Properties predicted by machine learning for possibly hypothetical materials (not calculations).

| Crystal | Theory | Remark | Result |
|---|---|---|---|
| AgTaO3/SrSn0.5Ge0.5O3 on a (001) KTaO3 substrate | an ML model of a dielectric-dependent hybrid + spin-orbit coupling | this method failed a lab check | CBO (SrSn0.5Ge0.5O3 − AgTaO3) -0.64 eV |
| KTaO3/BaSnO3 on a (001) KTaO3 substrate | an ML model of a dielectric-dependent hybrid + spin-orbit coupling | this method failed a lab check | CBO (BaSnO3 − KTaO3) -0.40 eV |
| KTaO3/BaSnO3 on AgSbO3(001) | an ML model of a dielectric-dependent hybrid + spin-orbit coupling | this method failed a lab check | CBO (BaSnO3 − KTaO3) -0.29 eV |
| β-Al0.75In0.25GaO3/β-(Al0.25Ga0.75)2O3 on a (−201) β-AlGaO3 substrate | an ML model of a dielectric-dependent hybrid + spin-orbit coupling | this method failed a lab check | CBO (β-Al0.5Ga1.5O3 − β-Al0.75In0.25GaO3) -0.13 eV |
| β-Al0.5Ga1.5O3/β-LuScO3 on β-Al0.25In0.25Ga1.5O3(010) | an ML model of a dielectric-dependent hybrid + spin-orbit coupling | this method failed a lab check | CBO (β-LuScO3 − β-Al0.5Ga1.5O3) 1.62 eV |
| β-(Al0.625Ga0.375)2O3/β-Ga2O3 on a (−201) β-Al1.25Ga0.75O3 substrate | an ML model of a dielectric-dependent hybrid + spin-orbit coupling | this method failed a lab check | CBO (β-Ga2O3 − β-Al1.25Ga0.75O3) -1.13 eV |
| PbHfO3/KTaO3 on BaTiO3(001) | an ML model of a dielectric-dependent hybrid + spin-orbit coupling | this method failed a lab check | CBO (KTaO3 − PbHfO3) -0.21 eV |
| KTaO3/PbZrO3 on a (001) KNbO3 substrate | an ML model of a dielectric-dependent hybrid + spin-orbit coupling | this method failed a lab check | CBO (PbZrO3 − KTaO3) 0.35 eV |
| Ba0.5Sr0.5Zr0.25Sn0.75O3/LaGaO3 on a (001) SrSnO3 substrate | an ML model of a dielectric-dependent hybrid + spin-orbit coupling | this method failed a lab check | CBO (LaGaO3 − Ba0.5Sr0.5Zr0.25Sn0.75O3) 0.81 eV |
| KTaO3/NaSbO3 on a (001) LaAl0.5Ga0.5O3 substrate | an ML model of a dielectric-dependent hybrid + spin-orbit coupling | this method failed a lab check | CBO (NaSbO3 − KTaO3) -0.75 eV |
| PbHf0.25Sn0.75O3/Ba0.5Ca0.5Zr0.25Hf0.75O3 on a (001) BaSn0.5Ge0.5O3 substrate | an ML model of a dielectric-dependent hybrid + spin-orbit coupling | this method failed a lab check | CBO (Ba0.5Ca0.5Zr0.25Hf0.75O3 − PbHf0.25Sn0.75O3) 1.48 eV |
| Sr0.5Pb0.5Zr0.25Sn0.75O3/PbHfO3 on a (001) KTaO3 substrate | an ML model of a dielectric-dependent hybrid + spin-orbit coupling | this method failed a lab check | CBO (PbHfO3 − Sr0.5Pb0.5Zr0.25Sn0.75O3) -1.02 eV |
| La0.5Bi0.5InO3/LaAl0.5Y0.5O3 on LaAl0.5Y0.5O3(001) | an ML model of a dielectric-dependent hybrid + spin-orbit coupling | this method failed a lab check | CBO (LaAl0.5Y0.5O3 − La0.5Bi0.5InO3) 1.99 eV |
| PbSnO3/KTa0.75Nb0.25O3 on a (001) SrTiO3 substrate | an ML model of a dielectric-dependent hybrid + spin-orbit coupling | this method failed a lab check | CBO (KTa0.75Nb0.25O3 − PbSnO3) -0.36 eV |
| Sr0.5Pb0.5Sn0.75Ti0.25O3/PbTiO3 on a (001) NdGaO3 substrate | an ML model of a dielectric-dependent hybrid + spin-orbit coupling | this method failed a lab check | CBO (PbTiO3 − Sr0.5Pb0.5Sn0.75Ti0.25O3) -1.19 eV |
| β-(Al0.125Ga0.875)2O3/β-Al1.25In0.25Ga0.5O3 on a (001) β-In2O3 substrate | an ML model of a dielectric-dependent hybrid + spin-orbit coupling | this method failed a lab check | CBO (β-Al1.25In0.25Ga0.5O3 − β-Al0.25Ga1.75O3) 0.47 eV |
| YInO3/La0.5Y0.5Al0.75Sc0.25O3 on a (001) Ba0.5Ca0.5TiO3 substrate | an ML model of a dielectric-dependent hybrid + spin-orbit coupling | this method failed a lab check | CBO (La0.5Y0.5Al0.75Sc0.25O3 − YInO3) 1.64 eV |
| LaAlO3/NaSbO3 on a (001) Sr0.5Pb0.5ZrO3 substrate | an ML model of a dielectric-dependent hybrid + spin-orbit coupling | this method failed a lab check | CBO (NaSbO3 − LaAlO3) -3.00 eV |
| SrSnO3/SrHf0.25Sn0.75O3 on BaSnO3(001) | an ML model of a dielectric-dependent hybrid + spin-orbit coupling | this method failed a lab check | CBO (SrHf0.25Sn0.75O3 − SrSnO3) 1.08 eV |
| β-AlIn0.25Ga0.75O3/β-Al1.25In0.5Ga0.25O3 on β-Al1.5Ga0.5O3(−201) | an ML model of a dielectric-dependent hybrid + spin-orbit coupling | this method failed a lab check | CBO (β-Al1.25In0.5Ga0.25O3 − β-AlIn0.25Ga0.75O3) -0.07 eV |
| PbZrO3/LaScO3 on a (001) BaSnO3 substrate | an ML model of a dielectric-dependent hybrid + spin-orbit coupling | this method failed a lab check | CBO (LaScO3 − PbZrO3) 1.82 eV |
| SrZrO3/PbTiO3 on a (001) PbHfO3 substrate | an ML model of a dielectric-dependent hybrid + spin-orbit coupling | this method failed a lab check | CBO (PbTiO3 − SrZrO3) -2.08 eV |
| β-Al0.5In0.5GaO3/β-(Al0.25Ga0.75)2O3 on a (010) β-Al0.25Ga1.75O3 substrate | an ML model of a dielectric-dependent hybrid + spin-orbit coupling | this method failed a lab check | CBO (β-Al0.5Ga1.5O3 − β-Al0.5In0.5GaO3) 0.64 eV |
| YLuO3/PbTiO3 on a (001) NdGaO3 substrate | an ML model of a dielectric-dependent hybrid + spin-orbit coupling | this method failed a lab check | CBO (PbTiO3 − YLuO3) -3.38 eV |